Surrogate-model predictions

## film of orthorhombic Y$_4$C$_5$(100) on cubic Co$_2$MnSi(110)
ML-estimated r²SCAN+rVV10 results
interface separation energy: 2.02 J/m²

## film of cubic V$_3$Ge(111) on hexagonal BN(0001)
ML-estimated r²SCAN+rVV10 results
remark: this method failed a lab check: work of separation
interface separation energy: 0.99 J/m²

## film of hexagonal BaAg$_5$(11$\bar{2}$1) on tetragonal Ba$_4$Sb$_2$O(001)
ML-estimated r²SCAN+rVV10 results
remark: this method failed a lab check: work of separation
interface separation energy: 0.9 J/m²

## film of tetragonal Ta$_2$Si(112) on tetragonal TiAl(101)
ML-estimated r²SCAN+rVV10 results
interface separation energy: 4.07 J/m²

## film of rhombohedral MgB$_9$N(0001) on orthorhombic BaBr$_2$(001)
ML-estimated r²SCAN+rVV10 results
interface separation energy: 0.53 J/m²

## Mg(0001) on ZnF2(100) (rutile structure)
ML-estimated r²SCAN+rVV10 results
remark: this method has passed no lab check, and failed one on pairs that react
work of interfacial separation per unit area: 1.3 J/m²

## film of tetragonal VNi$_3$(112) on hexagonal WS$_2$(0001)
ML-estimated r²SCAN+rVV10 results
remark: this method failed a lab check: work of separation
interface separation energy: 1.1 J/m²

## La(001) on Mo2C(101) (ζ-Fe2N structure)
ML-estimated r²SCAN+rVV10 results
remark: this method has passed no lab check, and failed one on pairs that react
work of interfacial separation per unit area: 3.3 J/m²

## P6/mmm ScB2(11-20) on P42/mnm MoO2(100)
ML-estimated r²SCAN+rVV10 results
interface separation energy: 2.71 J/m²

## Tl(0001)/rock salt-structured MgO(001) interface
ML-estimated r²SCAN+rVV10 results
remark: this method failed a lab check: a work of adhesion's change between two substrates
work of interfacial separation per unit area: 0.41 J/m²

## film of rhombohedral LiPb(11$\bar{2}$0) on orthorhombic Ba$_2$ZnSb$_2$(010)
ML-estimated r²SCAN+rVV10 results
remark: this method failed a lab check: work of separation
interface separation energy: 0.63 J/m²

## film of cubic Rb$_2$S(111) on trigonal SrSb$_2$O$_6$(11$\bar{2}$0)
ML-estimated r²SCAN+rVV10 results
interface separation energy: 0.74 J/m²